However they are worded, all statements below give machine-learned estimates of the named method's results, not calculations or measurements. Some random noise has been added.

Density functional theory with estimated DFT-r2SCAN puts the dopant segregation energy for the Pt interstitial located at the Ge (111)/Ru2Si boundary (remark: an idealized interface) at -2.0 eV.
Within estimated DFT-r2SCAN, the interface segregation energy (referenced to the dopant inside the semiconductor, negative if the best interface site attracts it) for interstitial H at the buried interface of a-Ca0.8Ge0.2O1.2-covered SiGe (100) (remark: an idealized interface; a learned potential made the glass) comes to about -1.23 eV.
The short answer is that the estimated DFT-r2SCAN interfacial segregation energy (energy at the preferred interface site, taking the semiconductor interior as zero) for a substitutional Ga atom at the boundary between Si (100) and a film of PdGe (remark: an idealized interface) is -0.5 eV.
The estimated DFT-r2SCAN prediction for the segregation energy (dopant energy at the best interface site minus that inside the semiconductor) of the Pd_i defect at the Si (111) face beneath a layer of Bi (arsenic type) (remark: an idealized interface) is -1.1 eV.
For a system consisting of Sb substituting for Ge at the interface between LaSi and Ge (110) (remark: an idealized interface), the estimated DFT-r2SCAN segregation energy per atom (most stable interface position minus a position inside the semiconductor) is about -1.31 eV.
